Predictions of a model fitted to DFT.

- amorphous Sb16Si13Te67Se4: ML-r2SCAN+rVV10 (remark: a learned potential made the glass) E-modulus 18.3 GPa
- amorphous 60.4CaO–25.8Ta2O5–13.8HfO2 (mol%): ML-r2SCAN+rVV10 (remark: a learned potential made the glass) E-modulus 86 GPa
- amorphous Mo50Al42Nb8 oxide: ML-r2SCAN+rVV10 (remark: a learned potential made the glass) E-modulus 64 GPa
- amorphous 63.9SiO2–28.6Y2O3–7.5Al2O3 (mol%): ML-r2SCAN+rVV10 (remark: a learned potential made the glass) E-modulus 95 GPa
- amorphous Fe76B10Ti8Cr6: ML-r²SCAN (remark: a learned potential made the glass; the modulus is about 15% above a fully relaxed glass's) E-modulus 144 GPa
- amorphous La0.41Zr0.27Al0.22Hf0.1O0.951N0.49: ML-r2SCAN+rVV10 (remark: a learned potential made the glass) E-modulus 105 GPa
- amorphous Ge37As21Se42: ML-r2SCAN+rVV10 (remark: a learned potential made the glass) E-modulus 28.6 GPa
- amorphous 41.3ZrO2–27.5HfO2–25.4MgO–5.8Y2O3 (mol%): ML-r2SCAN+rVV10 (remark: a learned potential made the glass) E-modulus 136 GPa
- amorphous 26.1La2O3–35.3SiO2–34HfO2–4.6Al2O3 (mol%): ML-r2SCAN+rVV10 (remark: a learned potential made the glass) E-modulus 92 GPa
- amorphous Cu50Y23La14Pb13 oxide: ML-r2SCAN+rVV10 (remark: a learned potential made the glass) E-modulus 70 GPa
- amorphous Fe62B15Ga23: ML-r²SCAN (remark: a learned potential made the glass; the modulus is about 15% above a fully relaxed glass's) E-modulus 135 GPa
- amorphous 88.3SiO2–11.7Na2O (mol%): ML-r2SCAN+rVV10 (remark: a learned potential made the glass) E-modulus 58 GPa
- amorphous 37B2O3–53.4SiO2–9.6ZrO2 (mol%): ML-r2SCAN+rVV10 (remark: a learned potential made the glass) E-modulus 40.1 GPa
- amorphous Zn26S74: ML-r2SCAN+rVV10 (remark: a learned potential made the glass) E-modulus 22.3 GPa
- amorphous 82.4SiO2–17.6Bi2O3 (mol%): ML-r2SCAN+rVV10 (remark: a learned potential made the glass) E-modulus 55 GPa
- amorphous 78.6Nb2O5–14.3SiO2–7.1ZrO2 (mol%): ML-r2SCAN+rVV10 (remark: a learned potential made the glass) E-modulus 65 GPa